Surrogate-model predictions

compound & space group & case & functional & result \\
\hline
alpha-quartz SiO$_2$ & P3$_2$21 & copper in an interstitial position neighboring vanadium in an interstitial position & surrogate hybrid DFT (HSE06) & binding energy for (Cu$_\text{i}$-vanadium$_\text{i}$)$^{4+}$ from Cu$_\text{i}^{2+}$ + vanadium$_\text{i}^{2+}$ (positive if bound) -2.08 eV \\
monoclinic HfO2 & - & W on Hf's site next to interstitial Na & surrogate HSE06 & binding energy when E_F lies at mid-gap -0.04 eV \\
monoclinic ZrO2 & P21/c & Te substituting for O and substitutional In on the Zr site side by side & ML-HSE06 & binding energy (positive if they attract) (In_Zr(-1) + Te_O(+4) → In_Zr–Te_O(+3)) 1.66 eV \\
4H-silicon carbide & - & carbon vacancy defect adjacent to an interstitial vanadium atom & ML-predicted HSE06 & binding energy for ($\mathrm{Vac_{C}}$-$\mathrm{vanadium_{i}}$)$^{0}$ formed from $\mathrm{Vac_{C}}^{0}$ + $\mathrm{vanadium_{i}}^{0}$ (isolated defects minus complex) 3.89 eV \\
α-Al2O3 & - & O_i interstitial beside a Be_Al substitution & ML-estimated HSE06 & binding energy of the -3 complex -0.44 eV \\
bixbyite In2O3 & - & Be_In-Be_i complex & ML-HSE06 & binding energy (positive if they attract) (Be_In(-1) + Be_i(+2) → Be_In–Be_i(+1)) 1.78 eV \\